| Formula | Symmetry | Theory | Resistivity times mean free path [×10⁻¹⁶ Ω m²] |
|---|---|---|---|
| Ba4LuRe2O12 | R-3m | ML-DFT-r2SCAN | 93 |
| La16ZnCo3Ag6 | R3m | ML-DFT-r2SCAN | 34.0 |
| Sb6Te2Se | C2/c | ML-r²SCAN+rVV10 | 124 |
| La6CuAgAu2 | R3 | ML-DFT-r2SCAN | 32.2 |
| AcHfNi3O8 | Pnma | ML-r²SCAN+U | 72 |
| In$_2$CoNiSbP | Immm | ML-DFT-r2SCAN | 20.3 |
| Rh2CoSb | I4/mmm | ML-DFT-r2SCAN | 13.9 |
| intermetallic Sc$_{13}$ZnPd$_4$Rh$_{10}$ | P3m1 | ML-DFT-r2SCAN | 18.8 |
| TePt$_{12}$In$_3$ | P4/mmm | ML-DFT-r2SCAN | 20.4 |
| intermetallic LaMgIr$_2$Ga$_2$ | P$\bar{3}$m1 | ML-DFT-r2SCAN | 19.0 |
| Co$_2$SbSn | Immm | ML-DFT-r2SCAN | 17.1 |
| Al2ZnPd5 | Cmcm | ML-DFT-r2SCAN | 15.7 |